# Surrogate-model predictions for materials that may not exist (not calculations)

When PNbO₅ deposited on 1L WSe₂ is calculated with ML-r2SCAN with hybrid band edges (remark: a learned potential made the glass; this method failed a lab check), the conduction band offset (PNbO₅ relative to WSe₂) is -0.32 eV.